ML-HSE06 with spin–orbit coupling predicts that In0.625Al0.1875Ga0.1875As/In0.8125Al0.1875As0.9375P0.0625 on In0.25Ga0.75Sb(001) (remark: this method failed a lab check) has a conduction band discontinuity ΔEc (positive if higher in In0.8125Al0.1875As0.9375P0.0625) of 0.0 eV.

ML-r2SCAN+U gives triclinic TiHfV2O6 (space group P1) a mh* of 10 mₑ.

ML-r2SCAN+rVV10 gives monoclinic Te2O5 (100)/trigonal TiS2 (0001) (remark: this method failed a lab check) a work of interfacial separation of 0.3 J/m^2.

ML-r2SCAN+rVV10 with HSE06 band edges predicts that hexagonal GaN (0001)A with a hexagonal Ti2InN (0001) overlayer, fit 2 (remark: this method failed a lab check) has an electron Schottky barrier of 1.4 eV.

ML-r2SCAN+U gives a neutral O vacancy (V_O) in orthorhombic CaMg2Fe(PO4)3 (space group Imma) (O-rich regime) an E_form of 4.4 eV.

ML-DFT-r2SCAN gives the (101) facet of tetragonal PIrPt2 (space group P4/mmm) a vacuum work function of 5.2 eV.

ML-r2SCAN+rVV10 gives non-crystalline 71ZrO2·14.8Nb2O5·14.2La2O3 (remark: a learned potential made the glass) a mass per unit volume of 5.5 g/cm3.

ML-r2SCAN with HSE06 band edges predicts that a Ge vacancy (V_Ge) in tetragonal Ga2GeSe (space group I-42d) (growth conditions giving the lowest defect formation energy) (remark: further charges may be stable) has a defect formation energy with EF halfway between the VBM and CBM of 2.0 eV.

ML-DFT-r2SCAN predicts that SrHo2Th12Bi3Te12 (space group P4/n) (remark: 4f levels left out) has an estimated band gap of 0.0 eV.

ML-r2SCAN with HSE06's shift gives amorphous Ti76Al24 oxide (remark: a learned potential made the glass; this method failed a lab check) an estimated Tauc gap of 4.1 eV.

ML-r2SCAN with hybrid band edges predicts that the Al2Mg2O5–GaAs interface (remark: a learned potential made the glass; this method failed a lab check) has a conduction band offset (Al2Mg2O5 relative to GaAs) of 1.9 eV.

ML-DFT-r2SCAN gives non-crystalline 29Al2O3·47.3GeO2·23.7Bi2O3 (remark: a learned potential made the glass) a static k value of 13.

ML-DFT-r2SCAN gives an amorphous SiO2/HfO2 gate stack with 75% Ti–25% Y oxide dipole layer (remark: a learned potential made the glass; this method failed a lab check; the HfO2 is largely crystalline) a ΔVt of -0.12 V.

ML-DFT-r2SCAN gives orthorhombic La2Ni2Sn3 (space group Cmcm) a ΔEf of -0.6 eV atom⁻¹.

ML-HSE06 with spin–orbit coupling predicts that the GaSb/In0.0625Ga0.9375As0.0625Sb0.9375 heterojunction, strained to InP (110) (remark: this method failed a lab check) has a conduction band discontinuity ΔEc (positive if higher in In0.0625Ga0.9375As0.0625Sb0.9375) of -0.1 eV.

ML-DFT-r2SCAN gives a LaIr5/β-Ga2O3 (100) stack an interfacial energy of -0.8 J/m^2.

ML-DFT-HSE06 predicts that rhombohedral CsBe2PuF8 (space group R32) has an estimated band gap of 3.8 eV.

ML-DFT-r2SCAN gives Ir3Al in contact with SiO2 (remark: a learned potential made the glass; this method failed a lab check) an effective work function of 4.6 eV.

ML-r2SCAN+rVV10 predicts that SiO2 (100) [P41212]/trigonal La2O3 (0001) (remark: this method failed a lab check) has a work of interfacial separation of 2.8 J/m^2.

ML-r2SCAN+rVV10 gives monoclinic C6H4CdN4S2 (space group P21/m) a mh* of 4 mₑ.

ML-r2SCAN+rVV10 gives Mg4ZnS5 (space group I4/m) a ΔEf of -1.5 eV atom⁻¹.

ML-DFT-r2SCAN gives Fe at infinite dilution in cubic Ag (space group Fm-3m) an E_sol relative to the pure solute element of 1.2 eV.

ML-DFT-r2SCAN gives non-crystalline Si0.84Y0.13Ta0.03O1.016N0.623 (remark: a learned potential made the glass) a formation energy per atom of -2.2 eV atom⁻¹.

ML-r2SCAN+rVV10 gives tetragonal CuBiGa4Te8 (space group P-42m) (at a temperature of 300 K) a κ_lat without phonon-isotope scattering of 2.4 W/m·K.

ML-r2SCAN+rVV10 predicts that the TaTiS4 homobilayer (remark: this method failed a lab check) has an interlayer separation energy of 0.34 J/m^2.

ML-r2SCAN, quasi-harmonic to first order predicts that monoclinic BiSbO4 (space group P21/c) has a r2SCAN-calculated average linear thermal expansivity at T = 300 K of 6 ppm/°C.

an ML model of a dielectric-dependent hybrid with spin–orbit coupling predicts that the β-Ga2O3/β-AlGaO3 heterojunction, strained to β-Al0.75In0.5Ga0.75O3 (001) (remark: this method failed a lab check) has a valence band discontinuity ΔEv (positive if higher in β-Ga2O3) of 0.1 eV.

ML-DFT-r2SCAN gives orthorhombic Cu2BAs (space group Pmc21) a G of 50 GPa.

ML-DFT-HSE06 predicts that NaAg2SbSeS3 (space group R3) has an estimated band gap of 1.5 eV.

ML-r2SCAN+rVV10 predicts that non-crystalline Ba0.35Hf0.34Si0.31O1.004N0.43 (remark: a learned potential made the glass) has a mass per unit volume of 6.0 g/cm3.

ML-r2SCAN+rVV10 gives non-crystalline W13C81H6 (2.801 g/cm3) (remark: a learned potential made the glass) a formation energy per atom of 0.5 eV atom⁻¹.

ML-DFT-r2SCAN predicts that Ru5Al6 (space group P-3m1) has a K0 of 203 GPa.